# Learned estimates of DFT results for known or invented materials

compound & symmetry & case & method & remark & result \\
\hline
La$_{2}$MgPd$_{4}$Sn$_{3}$ & P$\bar{4}$m2, tetragonal & - & ML-r²SCAN & - & imaginary part of the dielectric constant due to interband transitions at 2 eV 11 \\
LaPd$_{6}$Pt$_{6}$ & Immm, orthorhombic & - & ML-r²SCAN & - & density of states at the Fermi energy including spin-orbit interaction 1.1 per eV per atom \\
GdSi on GaN(10-10) & - & - & ML-r²SCAN with HSE06 band edges & this method failed a lab check; 4f levels left out & hole Schottky barrier 2.3 eV \\
KAlO$_{2}$ & Pna2$_{1}$, orthorhombic & - & ML-r²SCAN shifted to the HSE06 gap & - & ideal solar cell efficiency for a 0.5 μm thick absorber with direct absorption only 0 % \\
YTm2Mg14Ag2Sn3 & P63mc & - & ML-r²SCAN & - & Debye velocity 2.9 km/s \\
Rb$_{4}$Po$_{3}$Bi$_{4}$S$_{9}$ & P3m1, trigonal & - & ML-r²SCAN+rVV10 and r²SCAN & - & maximum longitudinal piezoelectric stress coefficient 0.5 C/m2 \\
K$_{5}$Ca$_{6}$Al$_{10}$In$_{3}$ & Pm, monoclinic & - & ML-r²SCAN & - & best-axis ρλ 45 ×10⁻¹⁶ Ω m² \\
WTaC & P21/c & - & ML-r²SCAN & - & lowest plasma frequency ω$_{p}$ 3.6 eV \\
K$_{5}$H$_{4}$Br & R$\bar{3}$m, rhombohedral & - & ML-r²SCAN+SOC & - & valence-band spin-splitting constant 0.000 eV Å \\
ZrFeCu9P3Pt2O18 & C2/c & - & ML-r²SCAN+U & - & magnetic moment 0.02 μB per atom \\
GaCTaO$_{6}$ & P4$_{2}$nm, tetragonal & - & ML-HSE & - & reflectivity below the band gap 0.11 \\
CdF$_{2}$ & P4$_{2}$/mnm, tetragonal & - & ML-r²SCAN & - & vibrational free energy F$_{vib}$ at T = 1000 K -357 meV/atom \\
TmSnIn & P-62m & (10-10) surface & ML-r²SCAN & - & direction-averaged surface stress (tensile positive) 1.7 N/m \\
Pd$_{2}$InZn & Cmmm, orthorhombic & - & ML-r²SCAN & - & abs. cross section per particle volume (small sphere in water, 700–1350 nm) 3.1 μm²/μm³ \\
LaMg$_{2}$Ru & Pnma, orthorhombic & - & ML-r²SCAN & - & imaginary part of the dielectric constant due to interband transitions at 3 eV 14 \\
Mo(110) on NiSi2(110) (fluorite structure) & - & - & ML-r²SCAN+rVV10 & this method failed a lab check & interfacial work of adhesion (bounded above by 2γ of the metal) 4.3 J m⁻² \\